Surrogate-model predictions

estimated HSE06 gives a nearest-neighbor pair of a chromium interstitial and a vacant oxygen site in monoclinic HfO2 a binding energy of the complex formed via v_O(-1) + Cr_i(-1) → v_O–Cr_i(-2) of 1.5 eV.